Estimated by a model fitted to DFT

HfSiO4 in I41/amd, Mn_i-Na_i complex by surrogate HSE06 → complex binding energy for total charge +5 -1.23 eV
zinc-blende GaAs in F-43m, Si_As-Co_i complex by ML-HSE06 → binding energy in the neutral charge state 1.83 eV
zinc-blende InP, Ti on In's site next to interstitial H by surrogate HSE06 → pair binding energy for a Fermi level at mid-gap -0.06 eV
α-quartz SiO2, single Na atom replacing Si directly beside As on the Si sublattice by estimated HSE06 (remark: shallow levels aren't counted) → (0/-1) level measured from the valence band maximum 2.6 eV
wurtzite ZnO in P63mc, Hf_Zn-Zn_i pair by ML-estimated HSE06 (remark: shallow levels aren't counted) → transition level above valence band (+4/+2) 2 eV
4H-SiC, O at a site normally held by C in the first coordination shell of substitutional In on the C site by ML-estimated HSE06 (remark: shallow levels aren't counted) → +1/-1 charge-state transition energy above the VBM 2.42 eV
quartz-type GeO2, Cd on Ge's site next to interstitial H by ML-estimated HSE06 → binding energy (positive if they attract) (Fermi level at the conduction band's bottom) 1.05 eV
β-Si3N4, Ca substituting for Si as a nearest neighbour of a single Lu atom replacing Si by ML-HSE06 → neutral-state association energy 1.02 eV
bixbyite In2O3, In vacancy next to Ga substituting for In by estimated HSE06 → binding energy (positive if they attract) (Ga_In(0) + v_In(+2) → Ga_In–v_In(+2)) 0.45 eV
CdTe in F-43m, Ge(i) [+2], zinc-blende by surrogate r2SCAN → energy barrier for diffusion (excluding formation) 0.84 eV
rock-salt MgO, S_O-Se_O complex by ML-predicted HSE06 → energy released by the reaction S_O(+2) + Se_O(+2) → S_O–Se_O(+4) 0.42 eV
GaSb in F-43m, Lu migration by the vacancy mechanism, zinc-blende, on Ga's site, paired with a vacancy of Ga, charge -1 by estimated r2SCAN → activation energy for migration 2.03 eV
monoclinic ZrO2, one In atom in place of a host Zr atom directly beside one Co atom in an interstitial position by surrogate HSE06 → binding energy evaluated at the host's own trapped hole's level 0.38 eV
monoclinic HfO2, single Li interstitial with the W_Hf substitutional defect as its nearest neighbour by ML-HSE06 → binding energy in the neutral charge state 1.06 eV
wurtzite AlN, 1NN complex of a single Cl atom replacing N with one Na atom in place of a host Al atom by ML-estimated HSE06 (remark: shallow levels aren't counted) → position of the +1/0 level above the VBM 0.86 eV
2H-WSe2, nearest-neighbour pair of Na substituting for W and substitutional Zn on the W site by estimated HSE06 → reaction energy gain for Na_W(0) + Zn_W(0) → Na_W–Zn_W(0) 1.6 eV